AuOSeY (P4/nmm), interstitial Y (Yᵢ); ML-hybrid DFT (HSE06) (remark: further charges may be stable); (+1/0) thermodynamic transition level above the valence band edge: 1.25 eV
Ba7Zr(RhO3)6 (R-3), Be on Rh's site; ML-r²SCAN with HSE06 band edges (remark: further charges may be stable); (+1/0) thermodynamic transition level above the valence band edge: 0.43 eV
indium(III) oxide (Ia3̄), Zr-on-In substitution (Zr_{In}); ML-r²SCAN with HSE06 band edges (remark: further charges may be stable); (+1/0) thermodynamic transition level above the valence band edge: 2.54 eV
O₁₄Si₄SrTa₂ (Cm), W-on-Ta substitution (W_{Ta}); ML-hybrid DFT (HSE06) (remark: further charges may be stable); (+1/0) thermodynamic transition level above the valence band edge: 3.77 eV